Compound  Method  Remark  Formation energy [eV/atom]
amorphous Al56Si23Fe21 oxynitride with 32% N  ML-r2SCAN+rVV10  a learned potential made the glass  -2.31
amorphous In57Zn29Si14 oxide  ML-r2SCAN+rVV10  a learned potential made the glass  -1.92
amorphous silicon-arsenic-tellurium (28 at.% Si, 49 at.% As and 23 at.% Te)  ML-r2SCAN+rVV10  a learned potential made the glass  0.06
amorphous Hf18.7Al14.2Si7.7O29.7N29.7  ML-r2SCAN+rVV10  a learned potential made the glass  -2.39
amorphous Sb33Ge18Te49  ML-r2SCAN+rVV10  a learned potential made the glass  0.05
amorphous Si21.3B11K5.7O62  ML-r2SCAN+rVV10  a learned potential made the glass  -2.80
amorphous Ta14.4Nb8.9Al7.4O69.3  ML-r2SCAN+rVV10  a learned potential made the glass  -3.00
amorphous Hf19.4Ta9.4Lu3.6O67.6  ML-r2SCAN+rVV10  a learned potential made the glass  -3.53
amorphous gallium-germanium-tellurium-sulfur (15 at.% Ga, 16 at.% Ge, 25 at.% Te and 44 at.% S)  ML-r2SCAN+rVV10  a learned potential made the glass  -0.32
amorphous calcium-magnesium (63 at.% Ca and 37 at.% Mg)  ML-DFT (r2SCAN)  a learned potential made the glass  0.02
amorphous Fe88B7Co5  ML-DFT (r2SCAN)  a learned potential made the glass  0.09
amorphous Hf17Ti7.7Ta7.4O67.9  ML-r2SCAN+rVV10  a learned potential made the glass  -3.46